Values estimated by a neural network for possibly hypothetical materials (not simulated directly).

ML-RPBE gives the Hf5TaN6(101) surface (C2/m, No. 12) a S adsorption energy (RPBE) of -2.1 eV.

ML-RPBE predicts that the (31-1) surface of Zn5Rh2 (C2/m) has a Cl adsorption energy (RPBE) of -0.8 eV.